Estimates, from a fitted model

For each compound: ML-estimated volume per atom [Å³]; ML-estimated characteristic Debye temperature [K]; ML-estimated linear thermal expansion coefficient [10⁻⁶ K⁻¹]; ML-estimated melting point [kelvin]
ORh, 10.85, 392, 7.1, 1596
Bi₂Mn₂O₄S₂Y, 16.53, 262, 13, 1449
VCaLiO₄ (Cmcm, No. 63), 12.71, 488, 11, 1547
Y₆GeTe₅, 28.4, 231, 13, 2176
Mg2Ge7O16, 11.54, 508, 4.0, 1559
Mn0.98Mg0.01Ca0.0096Ba0.0004CO3, 10.35, 528, 13, 1310
NdCuRe3TeO10, 13.04, 380, 7.5, 1416
Li3DyMn3P3O15, 10.88, 530, 10, 1439
SiH11B4Cl, 10.98, 274, 31, 305
FeTeH₇C₂NO₅, 10.46, 289, 20, 577
Yb₀.₃Zr₀.₇, 26.4, 208, 10, 1388
Ga₀.₃₆Sb₁.₆₄Te₀.₀₀₆, 29.4, 210, 13, 691
C₂₆H₁₂Cl₄DySe₁₄, 16.44, 192, 23, 621
P-1 Fe4B13Se4O12, 14.37, 363, 8, 1025
Si3PH22N9O6, 8.72, 455, 21, 615
Cs3Fe5I9Cl6, 34.6, 123, 27, 728
Ce₂Na₃Sb₃Te₆S₃, 30.1, 176, 20, 1063
MoYAs₃, 19.25, 334, 11, 1595
Cu₄MnV₃KO₁₃, 12.38, 399, 9, 1235
Ba0.5La0.5VSe2.9, 24.2, 222, 16, 1530
GeNiZr (F4̄3m, No. 216), 15.68, 447, 10, 1841
Na₂Hg₀.₈₅Ba₀.₁₅O₂, 16.00, 258, 24, 1055
Ta₆N₅, 11.46, 455, 6.2, 2752
K2CuSe2O8, 15.93, 266, 22, 892
SrYb2Nd2Se7, 26.4, 221, 13, 1702
YbI₂, 41.5, 120, 26, 1082
RuAlHo, 18.62, 266, 10, 1587
Rb2SrP4O12, 15.72, 344, 20, 1144
GaSrKF₆ (Pna2₁, No. 33), 14.99, 318, 20, 1158
P21/c ClBr, 30.6, 129, 49, 218
Cmcm KNdHgSe3, 29.1, 168, 18, 1213
YFe4Ga8, 15.11, 377, 14, 1280